Properties predicted by machine learning for possibly hypothetical materials (not simulated directly).

compound & symmetry & theory & remark & result \\
\hline
melt-quenched amorphous Sn–Ge–Si–S (26 at.% Sn, 25 at.% Ge, 29 at.% Si and 20 at.% S) & - & ML-r2SCAN+rVV10 & a learned potential made the glass & Young's modulus (Y) 59 GPa \\
YbTa₇Mn₃VTe₁₀ & P1 & ML-r2SCAN+rVV10 & - & K0 59 GPa \\
La₆MgRu₂ & C2/m & ML-DFT-r2SCAN & - & plasma energy ħω_p 2.55 eV \\
monolayer WSSe (S side down) on In(101) & - & ML-r2SCAN+rVV10 & - & ideal work of separation (unrelaxed) 0.42 J/m^2 \\